Machine-learning estimates, not calculations

Compound	Symmetry	Case	Theory	Result
bixbyite In2O3	Ia-3	As on In's site next to Hf on In's site	estimated HSE	pairing energy (positive if bound) for neutral defects 0.25 eV
4H-SiC	-	complex of the Si self-interstitial and a Ge atom occupying a C lattice site	ML-predicted HSE	pairing energy (positive if bound) for Ge_{C}⁰ + Siᵢ²⁺ -> (Ge_{C}-Siᵢ)²⁺ 0.48 eV
monoclinic HfO₂	-	complex of a Fe atom occupying a Hf lattice site and a F atom occupying an O lattice site	ML-estimated HSE	pairing energy (positive if bound) for F_{O}⁺ + Fe_{Hf}⁰ -> (F_{O}-Fe_{Hf})⁺ 0.18 eV
ordered Hf₀.₅Zr₀.₅O₂	Pc, #7	complex of a F atom occupying an O lattice site and a C atom occupying a Hf lattice site, ordered alloy structure	ML-HSE	pairing energy (positive if bound) for neutral defects 1.68 eV
GaN	-	complex of a P atom occupying a N lattice site and a Ba atom occupying a Ga lattice site	estimated HSE	pairing energy (positive if bound) for Ba_{Ga}⁻ + P_{N}⁰ -> (Ba_{Ga}-P_{N})⁻ -0.29 eV
beta-Ga₂O₃	C2/m, #12	complex of a Mo atom occupying a Ga lattice site and an In atom occupying a Ga lattice site	estimated HSE	pairing energy (positive if bound) for In_{Ga}⁰ + Mo_{Ga}⁺ -> (In_{Ga}-Mo_{Ga})⁺ -0.01 eV
Si	-	complex of a vanadium interstitial defect and substitutional As	ML-estimated HSE	pairing energy (positive if bound) for As_{Si}⁺ + vanadiumᵢ⁰ + e⁻ -> (As_{Si}-vanadiumᵢ)⁰ 0.49 eV
monoclinic ZrO₂	P2₁/c, #14	complex of a Ta atom occupying a Zr lattice site and an Al atom occupying a Zr lattice site	estimated HSE	pairing energy (positive if bound) for neutral defects 4 eV